# Estimates from a network trained on simulations for real and hypothetical materials (not first-principles results)

Crystal & Space group & System & Theory & Remark & Result \\
\hline
amorphous TeHfTiO$_{x}$ (Te:Hf:Ti = 84:12:4) & - & - & ML-r²SCAN+rVV10 & a learned potential made the glass & Young's modulus 51.4 GPa \\
orthorhombic Na$_{2}$GeOS$_{2}$ & Cmc2$_{1}$ & - & ML-DD-r²SCANH & - & predicted band gap 5.18 eV \\
Ru2FeIn & Fm-3m & - & ML-r2SCAN meta-GGA & - & plasma frequency 4.10 eV \\
orthorhombic Sr$_{3}$InB$_{6}$SbSe$_{15}$ & Fmm2 & Sr antisite on the Se site & ML-HSE06 hybrid DFT & further charges may be stable & transition level above valence band (0/-1) 1.93 eV \\
tetragonal TiTa$_{4}$W$_{4}$Zn & P4mm & - & ML-HSE06 hybrid DFT & - & predicted band gap 0.00 eV \\
LaOF(100)/KNdTe$_{2}$(10-14) interface & - & - & ML-r²SCAN+rVV10 & this method failed a lab check & work of separation 0.85 J/m² \\
tetragonal ordered ZnSn$_{0.5}$Si$_{0.5}$P$_{2}$ & I-4 & Si-site vacancy & ML-HSE06 hybrid DFT & further charges may be stable & transition level above valence band (+1/0) 0.38 eV \\
orthorhombic K$_{2}$ZnH$_{4}$ & Pnma & - & ML-HSE06 hybrid DFT & - & electronic permittivity 2.85 \\
Fm-3m YSb(100) on R3m RbIO3(11-20) & - & - & ML-r²SCAN+rVV10 with HSE06 band edges & this method failed a lab check & electron barrier 0.35 eV \\
monoclinic AlTi$_{3}$S$_{6}$ & C2/c & - & ML-r2SCAN meta-GGA & - & bulk modulus 79 GPa \\
monoclinic LaMgVCdO$_{6}$ & C2/c & - & ML-HSE06 hybrid DFT & without LO-TO splitting & top optical phonon 878 cm-1 \\
trigonal BaSr$_{2}$V$_{3}$Si$_{6}$O$_{18}$ & P-3m1 & T = 300 K & ML-r²SCAN+U & - & isotopically pure lattice thermal conductivity 4.1 W/(m K) \\
amorphous Si$_{0.76}$Ba$_{0.24}$O$_{x}$ & - & - & ML-r2SCAN meta-GGA & a learned potential made the glass & static dielectric constant 6.93 \\
orthorhombic Sr$_{2}$ScGaS$_{5}$ & Cmc2$_{1}$ & Co replacing Sc & ML-r²SCAN with HSE06 band edges & further charges may be stable & transition level above valence band (0/-1) 1.17 eV \\
K2PbIn2O6 & Cmcm & - & ML-r²SCAN+D4 & - & bulk modulus 78 GPa \\
K0.5Na0.5TaO3/Ba0.5Sr0.5Sn0.25Ti0.75O3 on LaScO3(001) & - & - & an ML model of a dielectric-dependent hybrid with spin–orbit coupling & this method failed a lab check & electron barrier from the first layer into the second -0.11 eV \\